Learned estimates of DFT results for possibly hypothetical materials (not first-principles results):

a-HfSiO₄–Ir₃Al interface, interfacial oxygen 7 nm⁻² by ML-DFT-r2SCAN (remark: a learned potential made the glass) => work of adhesion Wad for rigid separation 1.9 J m-2
a-HfO₂–Ca₃Y interface by ML-DFT-r2SCAN (remark: a learned potential made the glass) => work of adhesion Wad for rigid separation 3.2 J m-2